Machine-learning estimates, not calculations

the Fm-3m ScSe(100)/P2_13 CoSi(100) interface was studied in ML-predicted r²SCAN+rVV10, where its work of separation per unit area equals 1.92 J/m^2.